compound	symmetry	functional	result
C10H9N3O2Cr2	P-1	ML-r2SCAN+rVV10 shifted to the HSE06 gap	optical birefringence (λ → ∞) 0.187
La8HfMg4Zr3O24	R-3	ML-r²SCAN	strongest IR peak position 297 cm^-1